# Surrogate-model predictions for known or invented materials

## a-Si-B-Zr-Sr-O (cation ratio Si:B:Zr:Sr = 54:17:15:14)
ML-r²SCAN+rVV10 results
remark: a learned potential made the glass
density (d): 3.03 g/cm^3

## a-Mg-Ti-B-O (cation ratio Mg:Ti:B = 49:41:10)
ML-r²SCAN+rVV10 results
remark: a learned potential made the glass
energy of formation from the elements: -3.09 eV per atom

## Pd(111)/BiOI monolayer contact
ML-r²SCAN+rVV10 results
unrelaxed separation energy per unit area: 0.88 J/m^2

## CaBi₄O₇ (P1, no. 1)
ML-DFT (r2SCAN) results
direction-averaged coefficient of linear thermal expansion (CLTE) at 300 K: 10.6 ppm/°C

## CaTaSbO₆ (112̄2) (P3̄1c, no. 163)
ML-r²SCAN+rVV10 results
ionization potential (IP): 7.13 eV

## Cs₂Hg₂BeSnSb₄ (Pmn2₁, no. 31)
ML-hybrid DFT (HSE06) results
formation energy from the elements: -0.26 eV per atom

## Mg₃BeS₄ (I4̄2m, no. 121)
ML-r²SCAN, quasi-harmonic to first order results
αV/3 at 300 K (r2SCAN): 5.9 ppm/°C

## ordered Hf₀.₇₅Zr₀.₂₅O₂ (P1, no. 1), substitutional W on the Zr site
ML-hybrid DFT (HSE06) results
remark: further charges may be stable
charge-state transition level (-1/0) referenced to the VBM: 4.45 eV